I-42d CuBS2(101) on I-4 ZnIn2Te4(100) by ML-r2SCAN+rVV10 with HSE06 band edges -> valence band discontinuity ΔEv (positive if higher in the film) -0.1 eV
P42/mnm MgF2(101) on Immm LiC(011) by ML-r2SCAN+rVV10 with HSE06 band edges -> valence band discontinuity ΔEv (positive if higher in the film) -3.8 eV
tetragonal ThOTe(001) on cubic Si(111) by ML-r2SCAN+rVV10 with HSE06 band edges -> valence band discontinuity ΔEv (positive if higher in the film) -0.2 eV
orthorhombic SiSe₂(100) on cubic GaN(110) by ML-r2SCAN+rVV10 with HSE06 band edges -> valence band discontinuity ΔEv (positive if higher in the film) -0.3 eV
Pa-3 RuSe2(100) on F-43m CdS(110), fit 2 by ML-r2SCAN+rVV10 with HSE06 band edges -> valence band discontinuity ΔEv (positive if higher in the film) 0.6 eV
cubic BaZrO₃(110) on rhombohedral NaHoS₂(0001) by ML-r2SCAN+rVV10 with HSE06 band edges (remark: 4f levels left out) -> valence band discontinuity ΔEv (positive if higher in the film) -2.2 eV
R-3m LiCoO2(10-14) on Fm-3m SrO(100) by ML-r2SCAN+rVV10 with HSE06 band edges -> valence band discontinuity ΔEv (positive if higher in the film) 0.1 eV
P21 Te2O5(001) on P4mm BaTiO3(100), fit 2 by ML-r2SCAN+rVV10 with HSE06 band edges -> valence band discontinuity ΔEv (positive if higher in the film) -0.7 eV
cubic Li₂O(111) on cubic BaF₂(111) by ML-r2SCAN+rVV10 with HSE06 band edges -> valence band discontinuity ΔEv (positive if higher in the film) 4.1 eV
orthorhombic Sr₂Sn(001) on tetragonal NaMgAs(001) by ML-r2SCAN+rVV10 with HSE06 band edges -> valence band discontinuity ΔEv (positive if higher in the film) 1.6 eV
P4mm PbTiO3(100) on Fm-3m GeTe(110) by ML-r2SCAN+rVV10 with HSE06 band edges -> valence band discontinuity ΔEv (positive if higher in the film) -2.1 eV
Fd-3m MgAl2O4(100) on P42/mnm TiO2(100) by ML-r2SCAN+rVV10 with HSE06 band edges -> valence band discontinuity ΔEv (positive if higher in the film) -1.0 eV
cubic ZnS(110) on tetragonal Ba₃SiO₅(112) by ML-r2SCAN+rVV10 with HSE06 band edges -> valence band discontinuity ΔEv (positive if higher in the film) -1.7 eV
Cmc21 Si2N2O(100) on I-42d CuGaS2(110) by ML-r2SCAN+rVV10 with HSE06 band edges -> valence band discontinuity ΔEv (positive if higher in the film) -2.0 eV
orthorhombic BeO₂H₂(001) on orthorhombic BiGaO₃(001) by ML-r2SCAN+rVV10 with HSE06 band edges -> valence band discontinuity ΔEv (positive if higher in the film) -1.8 eV
cubic NaI(100) on cubic SrZrO₃(110) by ML-r2SCAN+rVV10 with HSE06 band edges -> valence band discontinuity ΔEv (positive if higher in the film) 0.8 eV
orthorhombic Bi₂S₃(100) on cubic InAs(110) by ML-r2SCAN+rVV10 with HSE06 band edges -> valence band discontinuity ΔEv (positive if higher in the film) -1.3 eV
cubic NaI(110) on orthorhombic Rb₂S₅(001) by ML-r2SCAN+rVV10 with HSE06 band edges -> valence band discontinuity ΔEv (positive if higher in the film) -0.6 eV
Pm-3m CsAu(110) on P-3m1 SnS2(0001) by ML-r2SCAN+rVV10 with HSE06 band edges -> valence band discontinuity ΔEv (positive if higher in the film) 2.5 eV
orthorhombic Ba₂ZnBi₂(010) on cubic Si(110), coincidence cell 4 by ML-r2SCAN+rVV10 with HSE06 band edges -> valence band discontinuity ΔEv (positive if higher in the film) 0.5 eV
orthorhombic AlGaN₂(010) [wurtzite (10-10)] on tetragonal CuAlS₂(110) by ML-r2SCAN+rVV10 with HSE06 band edges -> valence band discontinuity ΔEv (positive if higher in the film) -1.3 eV
cubic YNiSb(110) on rhombohedral KBiS₂(112̄0), coincidence cell 2 by ML-r2SCAN+rVV10 with HSE06 band edges -> valence band discontinuity ΔEv (positive if higher in the film) 1.9 eV
trigonal SrZn₂As₂(101̄1) on cubic ZnGa₂O₄(100) by ML-r2SCAN+rVV10 with HSE06 band edges -> valence band discontinuity ΔEv (positive if higher in the film) 3.9 eV
tetragonal AgInS₂(110) on hexagonal WS₂(0001) by ML-r2SCAN+rVV10 with HSE06 band edges -> valence band discontinuity ΔEv (positive if higher in the film) -0.7 eV